Machine-learning estimates for possibly hypothetical materials (not first-principles results)

Calculations on Sc (0001) on top of α-cristobalite-structured SiO2 (001) with ML-r²SCAN+rVV10 (remark: this method failed a lab check) yield a work of separation of 3.18 J/m².

With ML-DFT (r2SCAN), we obtain for trigonal SrZnNH (space group P3m1, #156) a formation energy of -0.58 eV per atom.